According to ML-DFT (r2SCAN), cubic YBi<sub>3</sub>O<sub>6</sub> (No. 206) has a hole eff. mass of 2.7 m_e.
According to ML-DFT (r2SCAN), monoclinic Li<sub>2</sub>ScPSe<sub>2</sub>S<sub>2</sub> (No. 5) has a hole eff. mass of 0.8 m_e.
According to ML-DFT (r2SCAN), orthorhombic K<sub>2</sub>ZnGe (No. 63) has a hole eff. mass of 1.1 m_e.
According to ML-HSE06 with spin-orbit coupling where it matters, averaged at 300 K, over all directions, monoclinic BaCa<sub>3</sub>Te<sub>4</sub> (No. 5) has an avg. m<sub>h</sub>* at the HSE06 level of 0.6 m_e.
According to ML-r²SCAN+rVV10, monoclinic Ca<sub>2</sub>Hf<sub>2</sub>ZnI<sub>4</sub>Cl<sub>10</sub> (No. 15) has a hole eff. mass of 3.1 m_e.
According to ML-DFT (r2SCAN), K2AuO2F4 (C2/m) has a hole eff. mass of 12 m_e.
At the ML-r²SCAN+U level, triclinic Sr<sub>4</sub>CuMn<sub>2</sub>O<sub>9</sub> (No. 1) shows a hole eff. mass of 19 m_e.
According to ML-r²SCAN+rVV10, monoclinic Rb<sub>2</sub>NaSnS<sub>4</sub> (No. 10) has a hole eff. mass of 2.1 m_e.
At the ML-r²SCAN+rVV10 level, orthorhombic Fr<sub>2</sub>PdS<sub>2</sub> (No. 71) shows a hole eff. mass of 1.2 m_e.
At the ML-r²SCAN+rVV10 level, cubic Na<sub>3</sub>NSe<sub>3</sub> (No. 198) shows a hole eff. mass of 7 m_e.
At the ML-r²SCAN+rVV10, averaged at 300 K level, tetragonal Bi<sub>3</sub>O<sub>2</sub>SeSCl (No. 129) shows a mean hole effective mass m<sub>h</sub>* of 0.7 m_e.
At the ML-r²SCAN+rVV10 level, triclinic Sc<sub>4</sub>In<sub>2</sub>O<sub>9</sub> (No. 2) shows a hole eff. mass of 4 m_e.
According to ML-r²SCAN+U, Mg2Zn3Cd3O8 (P1) has a hole eff. mass of 2.4 m_e.
According to ML-r²SCAN+rVV10, Rb2GeSe4 (C2/m) has a hole eff. mass of 1.5 m_e.
According to ML-DFT (r2SCAN), trigonal BaLuSiH (No. 156) has a hole eff. mass of 0.6 m_e.
At the ML-DFT (r2SCAN) level, MgZnSnO4 (P3m1) shows a hole eff. mass of 3 m_e.
At the ML-DFT (r2SCAN) level, trigonal SrMg<sub>2</sub>P<sub>2</sub> (No. 164) shows a hole eff. mass of 0.6 m_e.
According to ML-r²SCAN+rVV10, Fe2NCl8 (C2/m) has a hole eff. mass of 6 m_e.
According to ML-DFT (r2SCAN), tetragonal SrZnO<sub>2</sub> (No. 122) has a hole eff. mass of 1.9 m_e.
At the ML-r²SCAN+rVV10 level, orthorhombic Ca<sub>5</sub>Ga<sub>2</sub>As<sub>6</sub> (No. 55) shows a hole eff. mass of 0.5 m_e.
At the ML-DFT (r2SCAN) level, monoclinic Ca<sub>3</sub>Zr<sub>2</sub>Sc<sub>2</sub>PdO<sub>12</sub> (No. 14) shows a hole eff. mass of 4 m_e.
At the ML-r²SCAN+rVV10 level, tetragonal CeOBr (No. 129) shows a hole eff. mass of 23 m_e.
According to ML-r²SCAN+rVV10, orthorhombic AgMg<sub>2</sub>BiSe<sub>4</sub> (No. 20) has a hole eff. mass of 0.9 m_e.
According to ML-r²SCAN+rVV10, monoclinic NaRb<sub>2</sub>Hg<sub>2</sub>Cl<sub>7</sub> (No. 12) has a hole eff. mass of 1.5 m_e.